1. Ta5B6/Si (001), with Ga segregated at the interface: ML-r²SCAN with HSE06 band edges (remark: this method failed a lab check) electron barrier height 0.55 eV
2. Sc3CoC4/3C-SiC (001): ML-r²SCAN with HSE06 band edges (remark: this method failed a lab check) electron barrier height 0.27 eV
3. ScGa2/In2AsP (001): ML-r²SCAN with HSE06 band edges (remark: this method failed a lab check) electron barrier height -0.20 eV
4. Mg2La/AlN (0001): ML-r²SCAN with HSE06 band edges (remark: this method failed a lab check) electron barrier height 2.56 eV
5. Nb6C5 on AlAs(110): ML-r²SCAN with HSE06 band edges (remark: this method failed a lab check) electron barrier height 0.64 eV
6. TaB/SiGe (001): ML-r²SCAN with HSE06 band edges (remark: this method failed a lab check) electron barrier height 0.68 eV
7. ScZn12/3C-SiC (110): ML-r²SCAN with HSE06 band edges (remark: this method failed a lab check) electron barrier height 0.71 eV
8. TaC on AlGaN2(10-10): ML-r²SCAN with HSE06 band edges (remark: this method failed a lab check) electron barrier height 1.46 eV